ML-r²SCAN+rVV10 gives H8Hg3NPu2Sb3Se8 (Aem2) a hole effective mass of 9.8 m_e.
ML-r²SCAN+rVV10 predicts that Al14Mg3O24 (Cm) has a hole effective mass of 7.6 m_e.
ML-r²SCAN gives KBa2O(PO4) (I4/mcm) a hole effective mass of 1.58 m_e.
ML-r²SCAN gives AsBiNiO5 (P-1) a hole effective mass of 4.5 m_e.
ML-r²SCAN+rVV10 predicts that Bi2Se5Sn2 (P-3m1) has a hole effective mass of 0.34 m_e.
ML-r²SCAN+rVV10 gives Cl6LiNaPb2 (R3) a hole effective mass of 2.46 m_e.
ML-r²SCAN+U predicts that H2Na2O6P2Zn (I4/m) has a hole effective mass of 7.3 m_e.
ML-r²SCAN+rVV10 predicts that C12H10CuN4O4 (P21/c) has a hole effective mass of 13.9 m_e.
ML-HSE06 with spin-orbit coupling where it matters, averaged at 300 K, over all directions predicts that ordered Ba1.5Sr1.5As2 (Pmma) has a HSE06 mean hole effective mass m_h* of 0.71 m_e.
ML-r²SCAN+U+rVV10 predicts that Na3NpMnRu18S39I6 (P1) has a hole effective mass of 3.5 m_e.
ML-r²SCAN+rVV10 predicts that AgNaS4 (P212121) has a hole effective mass of 2.76 m_e.
ML-r²SCAN+U predicts that BaGa2O14P4 (P-1) has a hole effective mass of 5.6 m_e.
ML-r²SCAN+U predicts that Y2CoTiO6 (P21/c) has a hole effective mass of 7.5 m_e.
ML-r²SCAN+rVV10 gives AuLaS3Tl2 (P21) a hole effective mass of 0.77 m_e.
ML-r²SCAN+rVV10 predicts that C2H5KN3O4PS (P-1) has a hole effective mass of 13.2 m_e.
ML-r²SCAN predicts that Y(SO4)(OH) (P21/c) has a hole effective mass of 6.2 m_e.
ML-r²SCAN predicts that SrSn2F11 (Cmmm) has a hole effective mass of 8.5 m_e.
ML-r²SCAN+U gives CuMnO12V4 (I41/a) a hole effective mass of 12.5 m_e.
ML-r²SCAN predicts that F24S3Se (C2/m) has a hole effective mass of 24.7 m_e.
ML-r²SCAN predicts that Fr2Ge(SnO3)2 (C2/m) has a hole effective mass of 1.53 m_e.
ML-r²SCAN+rVV10 predicts that KRbBa2Sr2U2Se10 (Immm) has a hole effective mass of 3.5 m_e.
ML-r²SCAN predicts that LaO12P2STa (Cc) has a hole effective mass of 6.0 m_e.
ML-r²SCAN+rVV10 predicts that ordered MgSe0.6S0.4 (Cmc21) has a hole effective mass of 1.78 m_e.
ML-r²SCAN predicts that Ca2OP2Sr2 (I4/mmm) has a hole effective mass of 0.56 m_e.
ML-r²SCAN+rVV10 gives As2Br6Cl6NaRb4Tl (P21/m) a hole effective mass of 1.22 m_e.
ML-r²SCAN+rVV10 gives GdI6In (C2) a hole effective mass of 1.22 m_e.
ML-r²SCAN+U gives Cd3Cl4OS (P-1) a hole effective mass of 4.9 m_e.
ML-r²SCAN predicts that AsInSeZn (P21/c) has a hole effective mass of 0.43 m_e.
ML-r²SCAN+rVV10 predicts that C30H24Se4 (P-1) has a hole effective mass of 4.8 m_e.
ML-r²SCAN gives AsMg6NP2 (P21/c) a hole effective mass of 0.73 m_e.
ML-r²SCAN predicts that BeCaN4Th2 (Cmcm) has a hole effective mass of 1.37 m_e.
ML-r²SCAN predicts that Mg2GaTaO6 (P21/c) has a hole effective mass of 3.3 m_e.